Learned estimates of DFT results for possibly hypothetical materials (not first-principles results):

ML-r²SCAN+U shifted to the HSE06 gap run on triclinic Cs2AgAl3F12 in P-1, triclinic finished: Abbe number V_d = 102
ML-r²SCAN shifted to the HSE06 gap run on tetragonal Ca2MgF6 in P42/mnm, tetragonal finished: Abbe number V_d = 105